| Formula | Space group | System | Functional | Remark | Result |
|---|---|---|---|---|---|
| Sr(10-11) [P6$_3$/mmc] on MgTe$_2$(100) [Pa-3] | - | - | ML-r2SCAN+rVV10 with HSE06 band edges | this method failed a lab check | φ$_{Bn}$ 0.5 eV |
| MgSnAsP | I2$_1$2$_1$2$_1$ | - | ML-r2SCAN | without LO-TO splitting | maximum zone-center phonon frequency (no LO-TO splitting) 339 cm-1 |
| Sr(10-10) [P6$_3$/mmc] on Ba$_3$In$_2$O$_6$(001) [I4/mmm] | - | - | ML-r2SCAN+rVV10 with HSE06 band edges | this method failed a lab check | φ$_{Bn}$ -0.4 eV |
| LaMg$_{11}$Ga$_7$Co$_7$Ni$_2$ | Pmmm | - | ML-r2SCAN | - | bulk modulus K 77 GPa |
| Ga$_3$AsS$_3$ | Pmm2 | - | ML-DD-r2SCANH with spin-orbit coupling | - | predicted VBM–CBM gap 2.3 eV |
| triclinic Mg$_2$B$_2$O$_5$ | - | - | ML-r2SCAN | - | effective mass of electrons 0.5 m_0 |
| TiSe(10-10) [P6$_3$/mmc] on AlF$_3$(01-12) [R-3c] | - | - | ML-r2SCAN+rVV10 with HSE06 band edges | this method failed a lab check | φ$_{Bn}$ 2.3 eV |
| Ba$_8$MgIn$_4$ | C2/m | - | ML-r2SCAN | - | formation energy per atom -0.4 eV/atom |
| (103)-oriented Cu$_3$Ag$_2$ surface | I4/mmm | - | ML-r2SCAN | - | work function 4.5 eV |
| melt-quenched amorphous boron oxynitride (N/(N+O) = 0.28) | - | - | ML-r2SCAN+rVV10 | a learned potential made the glass | E 61 GPa |
| Cu3Ni2TaO6 | C2/m | - | ML-r2SCAN | - | shear modulus 47 GPa |
| AgGaTe$_2$ | Pna2$_1$ | Ga-on-Te antisite defect (GaTe) | ML-r2SCAN with HSE06 band edges | further charges may be stable | (1+/0) level relative to the valence band maximum 0.4 eV |
| Cu(SCN)$_2$ | P-1 | - | ML-r2SCAN+rVV10 | without LO-TO splitting | maximum zone-center phonon frequency (no LO-TO splitting) 2203 cm-1 |
| SiOF2 | P21 | - | ML-r2SCAN+rVV10 | - | formation energy per atom -3.3 eV/atom |
| Re(0001)–litharge-type PbO(001) interface | - | - | ML-r2SCAN+rVV10 | this method failed a lab check | work of separation 0.9 J/m² |
| melt-quenched amorphous silicon zirconium oxynitride (Zr/(Si+Zr) = 0.1, N/(N+O) = 0.3) | - | - | ML-r2SCAN+rVV10 | a learned potential made the glass | E 115 GPa |
| BiMoO$_4$Cl | Pca2$_1$ | - | ML-r2SCAN | - | predicted VBM–CBM gap 2.8 eV |
| ZnPtF$_6$(11-20) [R-3] on an Al$_2$TiO$_5$(010) [Cmcm] substrate | - | - | ML-r2SCAN+rVV10 with HSE06 band edges | - | E$_v$(ZnPtF$_6$) - E$_v$(Al$_2$TiO$_5$) -0.6 eV |
| monolayer GeS on 1T-TaS2 | - | - | ML-r2SCAN+rVV10 | - | work per unit area to rigidly separate the interface 0.3 J/m² |
| RbSrVS4 | P21/m | - | ML-r2SCAN+rVV10 | - | m$_h$ 1.4 m_0 |
| Nb$_2$CTeSe | P3m1 | neutral Se vacancy (VSe), Se-rich | ML-r2SCAN | - | defect formation enthalpy ΔH$_f$ 3.0 eV |
| Lu$_2$Rh$_3$Al$_9$ | Cmcm | - | ML-r2SCAN | - | formation energy per atom -0.9 eV/atom |
| melt-quenched amorphous C$_{0.55}$Mo$_{0.37}$H$_{0.08}$ (ρ = 2.299 g/cm³) | - | - | ML-r2SCAN+rVV10 | a learned potential made the glass | E 253 GPa |
| (010)-oriented Mg$_3$Bi$_2$O surface | Cmcm | - | ML-r2SCAN+rVV10 | - | work function 4.3 eV |